These calculated values have been blurred a little, so none is exact.

Here the lowest obtained energy ΔE_min at 4.19 Å defect spacing and charge -3, measured from the closest-pair configuration for a strontium dopant on a hafnium site paired with a nitrogen dopant on an oxygen site in HfZrO4 (hafnium zirconium oxide) (Pc, atomically ordered alloy) is given by approximate r2SCAN as -0.37 eV.
Density functional theory with approximate HSE06 puts the segregation energy E_seg from the Si0.75Ge0.25 interior for the O interstitial at the interface between Si0.75Ge0.25 and the Si(110) substrate (areal density 1.19 × 10¹⁴ cm⁻²) (remark: the alloy is an ordered stand-in) at about -0.03 eV.
Note that the approximate r²SCAN+rVV10 with HSE06 band edges barrier height for electrons going from Sr3SiO5 to ZrO2 for Fm-3m ZrO2(111) on P4/ncc Sr3SiO5(101) is about -0.60 eV.
For a tellurium dopant on an arsenic site paired with a beryllium dopant on a gallium site in CuAu-type As2GaIn (atomically ordered alloy), approximate r2SCAN gives the lowest obtained energy ΔE_min at 4.84 Å defect spacing and charge 0, measured from the closest-pair configuration as 0.28 eV.
With exchange and correlation described by approximate HSE06, the E_m (3D) for ruthenium diffusing interstitially in tetragonal O3SrTi (1+ charge state, unpaired electrons: 1) (remark: The search reached its limit of time before it had tried every likely hop, so a lower path is likelier than usual; The lowest form's or the saddle's largest moves, in the smaller cell and then in HSE06, add up to over 0.8 Å, so HSE06's value is less sure) is 2.58 eV.
For reference, the approximate HSE06 charge-state transition level (6+/5+) under the CBM for Hf on La's site next to N on O's site in hexagonal La2O3 (P-3m1) (remark: the host may rearrange around Hf_La–N_O(+6); Hf_La–N_O(+6) may not be converged; Hf_La–N_O(+5) may not be converged) is about 4.18 eV.
Here the segregation energy E_seg from the GaN interior for the Al0.25Ga0.75N/GaN(0001) heterostructure with an interfacial N atom replaced by O (areal density 2.85 × 10¹⁴ cm⁻²) is given by approximate r2SCAN as 0.05 eV.
In this work, the pair binding energy for neutral defects (positive means attraction) for As on N's site next to F on N's site in wurtzite GaN (P63mc) at the approximate HSE06 level is 0.91 eV.
We report the approximate r2SCAN pair binding energy for (As_Ga–B_Ga)^{•} formed from As_Ga^{•} + B_Ga^{×} (positive means attraction) for As on Ga's site next to B on Ga's site in zinc-blende GaAs (F-43m) as about 0.1 eV.
The barrier height for holes going from ZrSe3 to LaOCl obtained with approximate r²SCAN+rVV10 with HSE06 band edges for a LaOCl/ZrSe3 heterobilayer (remark: this method failed a lab check: barrier for holes) is 1.93 eV.
For a system consisting of Li on Ga's site next to interstitial H in wurtzite GaN (P63mc), the approximate HSE06 pair binding energy for (Li_Ga–H_i)^{×} formed from Li_Ga′ + H_i^{•} (positive means attraction) is 1.80 eV.
Within approximate HSE06, the charge-state transition level (+/-) under the CBM for hydrogen at an interstitial site paired with a silicon antisite on the carbon site in 4H-CSi comes to 2.22 eV.
In the case of the interface of ZnS0.625Te0.375 with Zn0.375Cd0.625S on GaAs(110), the barrier height for electrons going from ZnS0.625Te0.375 to Zn0.375Cd0.625S from approximate HSE06 + spin-orbit coupling is about -0.7 eV.
Entry for Cd vacancy in zinc-blende CdTe (F-43m): approximate HSE06 charge-state transition level (0/2-) referenced to the VBM = 0.13 eV.
Estimated charge-state transition level (5+/4+) referenced to the VBM for C on Al's site next to C on O's site in alpha-Al2O3 (R-3c) (remark: C_Al–C_O(+5) may not be converged; the host may rearrange around C_Al–C_O(+4); the host may rearrange around C_Al–C_O(+5); a level of C_Al–C_O may be missing) (approximate r2SCAN): 0.7 eV.
